Estimated by a model fitted to DFT

According to estimated r2SCAN, the -2 state of As on C moving with a neighbouring V_C in SiC (3C) has a long-range migration barrier of 3.98 eV.